YRh2In5 (Immm)
functional: ML-r2SCAN
ΔH_f: -0.5 eV/atom

V4Pt2C3 (P-3m1)
functional: ML-r2SCAN
ΔH_f: -0.5 eV/atom